Estimates for ideal, clean interfaces

formula & functional & remark & ideal work of separation [J m-2] \\
\hline
HfO$_2$(001) (P4$_2$/nmc) on BiInO$_3$(110) (Pna2$_1$) & ML-r2SCAN+rVV10 & - & 1.05 \\
HfSiS(001) (P4/nmm) on SrSnO$_3$(010) (Pnma) & ML-r2SCAN+rVV10 & this method failed a lab check: work of separation & 0.89 \\
I41md NbAs(001) on F-43m BN(100) & ML-r2SCAN+rVV10 & this method failed a lab check: work of separation & 4 \\
Al(001) on TaN-ended TaN(11−21) (ε-TaN structure) & ML-r2SCAN+rVV10 & this method has passed no lab check, and failed one on pairs that react & 2.49 \\
Mo$_5$Si$_3$(110) (I4/mcm) on V$_2$C(010) (Pbcn) & ML-r2SCAN+rVV10 & - & 5 \\
W(110) (Im$\bar{3}$m) on Pt$_2$Ge$_3$(100) (Pnma) & ML-r2SCAN+rVV10 & - & 3.83 \\
Cu$_{15}$Si$_4$(100) (I$\bar{4}$3d) on HoTe(100) (Fm$\bar{3}$m) & ML-r2SCAN+rVV10 & - & 1.73 \\
In(101) (I4/mmm) on NiMnSb(110) (F$\bar{4}$3m) & ML-r2SCAN+rVV10 & - & 1.53 \\
Fm-3m Ir(110) on P42/n Hf3Ge(110) & ML-r2SCAN+rVV10 & - & 6.71 \\
Zr$_2$Se(110) (Pnnm) on Al$_2$TiO$_5$(010) (Cmcm) & ML-r2SCAN+rVV10 & this method failed a lab check: work of separation & 2.07 \\
Pm-3m SrHg(110) on Fddd SrN6(113) & ML-r2SCAN+rVV10 & this method failed a lab check: work of separation & 0.69 \\
HfRu(100) (Pm$\bar{3}$m) on Nb$_5$B$_6$(010) (Cmmm) & ML-r2SCAN+rVV10 & - & 6.81 \\
Ru$_2$B$_3$(10$\bar{1}$2) (P6$_3$/mmc) on YGe(001) (Cmcm) & ML-r2SCAN+rVV10 & - & 2.74 \\
TiRe(100) (Pm$\bar{3}$m) on NbN(10$\bar{1}$0) (P$\bar{6}$m2) & ML-r2SCAN+rVV10 & - & 3.47 \\
I4/mcm Hf2Si(101) on I4/mcm Zr2Ni(101) & ML-r2SCAN+rVV10 & - & 4.12 \\
Pt$_3$Sn(111) on Pd$_2$Si(11$\bar{2}$1) & ML-r2SCAN+rVV10 & this method has passed no lab check, and failed one on pairs that react & 3.02 \\
VB$_2$(10$\bar{1}$1) (P6/mmm) on SnO(001) (P4/nmm) & ML-r2SCAN+rVV10 & this method failed a lab check: work of separation & 1.09 \\
ZrTe$_5$(010) (Cmcm) on Pd$_3$Te$_2$(021) (Cmcm) & ML-r2SCAN+rVV10 & - & 0.65 \\
TbZn(110) (Pm$\bar{3}$m) on ZrSi$_2$(001) (Cmcm) & ML-r2SCAN+rVV10 & - & 2.6 \\
DyH$_2$(111) (Fm$\bar{3}$m) on Be(0001) (P6$_3$/mmc) & ML-r2SCAN+rVV10 & - & 2.11 \\
Zr(0001) on WSi2(001) (molybdenum disilicide structure) & ML-r2SCAN+rVV10 & this method has passed no lab check, and failed one on pairs that react & 4.28 \\
HfO$_2$(001) (P4$_2$/nmc) on Y$_3$GaO$_6$(110) (Cmc2$_1$) & ML-r2SCAN+rVV10 & - & 1.54 \\
Co$_2$MnSi(211) (Fm$\bar{3}$m) on Re(0001) (P6$_3$/mmc) & ML-r2SCAN+rVV10 & - & 4.71 \\
Ti$_3$SiC$_2$(0001) (P6$_3$/mmc) on HfRu(110) (Pm$\bar{3}$m) & ML-r2SCAN+rVV10 & - & 4.62 \\
Mo$_3$Ge(100) (Pm$\bar{3}$n) on Nb$_3$Si$_2$(100) (P4/mbm) & ML-r2SCAN+rVV10 & - & 4.56 \\
PrCd(111) (Pm$\bar{3}$m) on TiAl(110) (P4/mmm) & ML-r2SCAN+rVV10 & - & 2.1 \\
NiSb$_2$(010) (Pnnm) on Y$_5$Ge$_3$(10$\bar{1}$0) (P6$_3$/mcm) & ML-r2SCAN+rVV10 & - & 2.06 \\
BaAgSb(0001) (P6$_3$/mmc) on CaSnO$_3$(0001) (R$\bar{3}$) & ML-r2SCAN+rVV10 & - & 0.99 \\
PrH$_2$(111) (Fm$\bar{3}$m) on La(0001) (P6$_3$/mmc) & ML-r2SCAN+rVV10 & - & 1.61 \\
Mo(110) on TiSi-terminated Ti$_5$Si$_3$(0001) & ML-r2SCAN+rVV10 & this method has passed no lab check, and failed one on pairs that react & 4.5 \\
Pn-3m Ag2O(110) on R-3 NaBiO3(0001) & ML-r2SCAN+rVV10 & - & 0.91 \\
YPd$_3$(100) (Pm$\bar{3}$m) on AgLaOS(102) (P4/nmm) & ML-r2SCAN+rVV10 & this method failed a lab check: work of separation & 1.83 \\